Surrogate-model predictions

crystal & symmetry & case & functional & remark & result \\
\hline
alpha-Al2O3 & R-3c & C on Al's site next to interstitial Ni & surrogate HSE06 & - & binding energy of the -2 complex 3.39 eV \\
monoclinic ZrO2 & - & Hf_Zr-In_Zr pair & ML-HSE06 & - & fixed-charge binding energy for Hf_Zr(0) + In_Zr(+1) → Hf_Zr–In_Zr(+1) -0.02 eV \\
wurtzite GaN & P63mc & Ca substituting for Ga with C on the Ga sublattice as its nearest neighbour & estimated HSE06 & shallow levels aren't counted & thermodynamic +1/0 level above the valence band 0.83 eV \\
TaN & P-6m2 & W_N–V_N complex, WC-type & estimated r2SCAN & - & migration barrier 5 eV \\